Machine-learning estimates, not calculations

compound & theory & remark & result \\
\hline
antiperovskite Ti3InN(111) with a NaCl-type ThGe(100) overlayer & estimated r2SCAN+rVV10 & - & interface separation energy 2.52 J/m^2 \\
rhombohedral Sr3P2O8(0001) with a fcc Rh(100) overlayer & estimated r2SCAN+rVV10 & this method failed a lab check: work of separation & interface separation energy 0.75 J/m^2 \\
cubic TiIr3(100) with a cubic LaSe(100) overlayer & estimated r2SCAN+rVV10 & - & interface separation energy 2.76 J/m^2 \\
K(110)/β-gallia-structured Ga2O3(100) & estimated r2SCAN+rVV10 & this method failed a lab check: a work of adhesion's change between two substrates & work of interfacial separation per unit area 0.77 J/m^2 \\
P-6m2 ZrTe(11-20) on I-42d AgInTe2(001) & estimated r2SCAN+rVV10 & this method failed a lab check: work of separation & interface separation energy 1.4 J/m^2 \\
Fm-3m PaN(100) on Pnma Cr3C(011) & estimated r2SCAN+rVV10 & - & interface separation energy 3.45 J/m^2 \\
fcc Pd(110) with a β-Ta2N(0001) overlayer & estimated r2SCAN+rVV10 & - & interface separation energy 5.5 J/m^2 \\
CuPd(110)/Na2O(111) & estimated r2SCAN+rVV10 & this method failed a lab check: a work of adhesion's change between two substrates & work of interfacial separation per unit area 0.7 J/m^2 \\